Ni5In9Fr3As6 in P3m1; ML-r2SCAN+rVV10; bulk modulus: 42 GPa
RuHf2NaO7 in Cmcm; ML-r²SCAN; bulk modulus: 180 GPa